Estimates for ideal, clean interfaces

Crystal & Method & Remark & Work of separation [J/m²] \\
\hline
NbAs (103) (I4$_1$md) grown on Nb$_2$O$_5$ (001) (C2/c) & ML-r2SCAN+rVV10 & this method failed a lab check: work of separation & 0.6 \\
Mo$_2$B (211) (I4/mcm) grown on PrPt$_2$ (110) (Fd$\bar{3}$m) & ML-r2SCAN+rVV10 & - & 3.65 \\
I4/mmm TiH2(112) on F-43m GaN(100) & ML-r2SCAN+rVV10 & this method failed a lab check: work of separation & 3.42 \\
AgGaS$_2$ (110) (I$\bar{4}$2d) grown on CuCrO$_2$ (1$\bar{1}$02) (R$\bar{3}$m) & ML-r2SCAN+rVV10 & - & 0.79 \\
Ce(001) on Sr2TiO4(001) (K2NiF4 structure) & ML-r2SCAN+rVV10 & this method failed a lab check: a work of adhesion's change between two substrates & 1.48 \\
Ga(010) on Si2N2O(110) (sinoite structure) & ML-r2SCAN+rVV10 & this method failed its lab check & 1.52 \\
Sc$_3$InN (111) (Pm$\bar{3}$m) grown on Hf$_2$S (0001) (P6$_3$/mmc) & ML-r2SCAN+rVV10 & - & 3.67 \\
ScGe (010) (Cmcm) grown on Re (10$\bar{1}$1) (P6$_3$/mmc) & ML-r2SCAN+rVV10 & - & 3.87 \\